According to ML-r²SCAN, La2PdS4 in P21/c (at 300 K) has a thermal diffusivity α (lattice only) of 0.9 mm²/s.
At the ML-HSE06 level, Ba4MgSe5 in I4 shows a predicted minimum direct band gap with spin-orbit coupling of 2.8 eV.
According to ML-r²SCAN+rVV10, Ba3Ge2C2 in P21/m has an elastic constant C12 of 19 GPa.
At the ML-r²SCAN+U+rVV10 shifted to the HSE06 gap level, Rb2MoF2Br4 in I4/mmm shows a long-wavelength index of refraction of 1.8.
At the ML-r²SCAN level, MnNiPo2 in P-3m1 shows a reflectivity at 633 nm of 55 %.
At the ML-r²SCAN with HSE06 band edges level, the sodium vacancy in Na2RuO3 in C2/c (remark: further charges may be stable) shows an Ec − ε(0/-) of 1.7 eV.
At the ML-r²SCAN level, K3Ta3TlCo3B2O18 in P31m shows an in-plane (ab) electron effective mass of 3 m_0.
According to ML-r²SCAN+rVV10 with HSE06 band edges, the lithium iodide (110)/bismuth metasilicate (100) heterojunction, lattice match 2 has a band offset CBM(LiI) − CBM(Bi2SiO5) of 2.8 eV.
According to ML-r²SCAN, LiTlPdF6 in P42nm has a mh* (ab plane) of 12 m_0.
At the ML-r²SCAN+U level, HgNiO2 in C2/m (at 300 kelvin) shows a median phonon MFP for thermal transport of 53 nm.
At the ML-r²SCAN + SOC level, Mg2O(OH)2 in P-3m1 shows a magnitude of the valence-band spin splitting of 0.0 meV.
According to ML-r²SCAN+rVV10, MgZnSn2As4 in I-4 has a predicted hydrostatic deformation potential of the lowest direct gap (dE/d ln V) of -4.9 eV.